These notes report only estimates from a machine-learned model of what the named methods would give, not calculations or measurements. Some random noise has been added.

In the case of V(110) on V-ended SrVO3(001) (cubic perovskite structure) with C at an areal density of 13.7 nm^-2 between them (remark: this method has passed no lab check, and failed one on pairs that react), the work of separation (relaxed, with the impurity staying on whichever surface gives the lower energy) from surrogate r2SCAN+rVV10 is about 1.5 J/m2.
Note on Re(0001) on AlN(11-20) (wurtzite structure) with C at a dose of 1.0e15 cm^-2 where the two meet (remark: not checked against measurements): relaxed adhesion energy (work per area to split the interface, minimized over which surface keeps the impurity) with surrogate r2SCAN is 2.4 J/m2.
Q: What is the surrogate r2SCAN work of separation after relaxation for a film of Sb(0001) on TaN-ended Ta2N(-12-11) (ε-Fe2N structure) with a sheet density of 1.1e15 O atoms per cm² at the interface (remark: not checked against measurements)? A: 0.3 J/m2.
With exchange and correlation described by surrogate r2SCAN+rVV10, the relaxed interfacial work of separation for the NiAl(110)/antifluorite-type Li2O(110) junction incorporating an amount of Si equivalent to 0.31 ML (remark: this method failed a lab check: a work of adhesion's change between two substrates) is about 1.5 J/m2.
We consider CuAu(101) deposited over C at a coverage of 1/2 ML on WO2(100) (tugarinovite structure) (remark: this method has passed no lab check, and failed one on pairs that react), for which the surrogate r2SCAN+rVV10 relaxed work of separation is 1.1 J/m².
Estimated relaxed work of separation (impurity left on the energetically preferred surface) for a film of Ni(111) on TaN(001) (rock salt structure) with 4.2 atoms of H per square nanometre at the interface (remark: this method has passed no lab check, and failed one on pairs that react) (surrogate r2SCAN+rVV10): 3.4 J/m².
Applied to the CuPd(110)/Hf-ended orthorhombic perovskite-type SrHfO3(101) stack with P at 0.50 monolayer coverage between the layers (remark: this method failed a lab check: a work of adhesion's change between two substrates), surrogate r2SCAN+rVV10 gives the relaxed work of separation (cost per unit area of detaching the film, with the impurity on the more favourable face) as 0.70 J/m2.
Within the surrogate r2SCAN+rVV10 approximation, the relaxed work of separation for Pd(111) on Hf-ended SrHfO3(101) (orthorhombic perovskite structure) with 1.2e15 atoms/cm² of P between them (remark: this method failed a lab check: a work of adhesion's change between two substrates) takes the value 0.45 J/m2.
The surrogate r2SCAN+rVV10 prediction for the relaxed separation energy per unit area of the Pt(001)/monoclinic tungsten trioxide-type WO3(010) interface with 3.6 atoms/nm² of S (remark: this method failed a lab check: a work of adhesion's change between two substrates) is 0.4 J/m2.
Going by surrogate r2SCAN+rVV10, the relaxed separation energy per unit area for Mo(110)/Pd-ended PdCoO2(0001) (delafossite structure) with B at 0.40 monolayer coverage between film and substrate (remark: this method has passed no lab check, and failed one on pairs that react) should be about 5.5 J/m2.
With the surrogate r2SCAN+rVV10 functional, the interfacial work of separation (both surfaces relaxed, impurity retained by the one that binds it more strongly) for the Ta(110)/Fe2P-type Pd2Si(10-11) stack with a sheet density of 5.9e14 Cl atoms per cm² between the layers (remark: this method has passed no lab check, and failed one on pairs that react) works out to about 0.75 J/m².
Property: separation energy per unit area (after relaxation, impurity kept on the side that minimizes the energy); system: rock salt-type ZrC(001) coated with Tl(0001), with 7.4e14 atoms/cm² of O at the boundary (remark: this method has passed no lab check, and failed one on pairs that react); surrogate r2SCAN+rVV10 value: about 0.7 J/m².
